Estimated by a model fitted to DFT

With ML-estimated r²SCAN+rVV10, we obtain for P-1 HfZrO4(101) [baddeleyite (-101)] on P21/c BaO2H2(001) a W_sep of 1.5 J/m2.
With ML-estimated r²SCAN+rVV10, we obtain for rock-salt ThGe(100) on a tetragonal Ni3P(110) substrate a W_sep of 2.6 J/m2.
With ML-estimated r²SCAN+rVV10, we obtain for H-phase Ti2AlN(0001) on a rhombohedral ZnTiO3(0001) substrate (remark: this method failed a lab check: work of separation) a W_sep of 3 J/m2.
Calculations on cubic AuZn(111) on a hexagonal Pt2B(0001) substrate with ML-estimated r²SCAN+rVV10 yield a W_sep of 3.1 J/m2.
With ML-estimated r²SCAN+rVV10, we obtain for Fm-3m TiN(100) on R-3m Cs2O(0001) (remark: this method failed a lab check: work of separation) a W_sep of 0.3 J/m2.
Calculations on rhombohedral perovskite LaCuO3(10-14) on a cubic SnTe(110) substrate with ML-estimated r²SCAN+rVV10 (remark: this method failed a lab check: work of separation) yield a W_sep of 1.2 J/m2.
Calculations on orthorhombic GeSe(100) on a hexagonal BaAgP(0001) substrate with ML-estimated r²SCAN+rVV10 yield a W_sep of 0.7 J/m2.
With ML-estimated r²SCAN+rVV10, we obtain for Fm-3m TaN(100) on Pm-3m TbHg(110) a W_sep of 2.3 J/m2.